Machine-learning estimates for known or invented materials (not simulated directly)

[an ML model of the study of adsorption in HSE06 (starting from r²SCAN's structures)] (101̄4)-oriented K₃B₆O₁₀Br surface (No. 160): oxygen adsorption energy calculated with the HSE06 hybrid functional = 2.5 eV
[an ML model of the study of adsorption in HSE06+D4 (starting from r²SCAN's structures)] TlAlAs2 (R3m), (11-20) surface: oxygen adsorption energy E_ads at the HSE06-D4 level = 0.0 eV
[an ML model of the study of adsorption in HSE06+D4 (starting from r²SCAN's structures)] (0001)-oriented NiPtGe surface (No. 194): E_ads of OH (HSE06+D4) = 0.5 eV
[ML-r2SCAN] (010)-oriented alpha-NbBiO₄ surface: *OOH adsorption energy ΔE from r2SCAN = 4.5 eV
[ML-BEEF-vdW, on RPBE's structures] (010)-oriented Y₃Sc₁₅SbAs₁₃ surface (No. 8): O adsorption energy (BEEF-vdW) = -2.9 eV
[ML-RPBE] Mg4Pd2Sn3 (C2/m), (31-3) surface: adsorption energy of CO calculated with the RPBE functional = -0.5 eV
[ML-r2SCAN] Ca2MgPd3 (P63/mmc), (10-10) surface: *NH₃ adsorption energy ΔE from r2SCAN = -0.9 eV
[ML-r2SCAN] (102̄)-oriented FePd₆Au₃ surface (No. 11): *OH adsorption energy ΔE from r2SCAN = 0.2 eV
[an ML model of the study of adsorption in HSE06 (starting from r²SCAN's structures)] (100)-oriented Ba₂ScNbO₆ surface (No. 225): hydrogen adsorption energy calculated with the HSE06 hybrid functional = 0.5 eV
[ML-RPBE] (110)-oriented AlSb₂Te surface (No. 123): ΔE_N (RPBE) = 0.5 eV
[ML-RPBE] MgCuSn (P-6m2), (20-21) surface: adsorption energy of CO calculated with the RPBE functional = -0.5 eV
[ML-RPBE] (110)-oriented Ti₂AgAu surface (No. 99): adsorption energy of CO calculated with the RPBE functional = -2.1 eV
[ML-RPBE] InAl3O6 (R-3), (0001) surface: ΔE_H (RPBE) = 0.2 eV
[ML-RPBE] (001)-oriented NiPd₉Cu₂ surface (No. 123): ΔE_N (RPBE) = 0.4 eV
[an ML model of the study of adsorption in HSE06 (starting from r²SCAN's structures)] Zn9Cu4AgPd2 (R3m), (11-20) surface: OH adsorption energy (HSE06) = -0.2 eV
[ML-r2SCAN] NbV7Si2C6 (P-421m), (110) surface: Ead of F using r²SCAN = -1.5 eV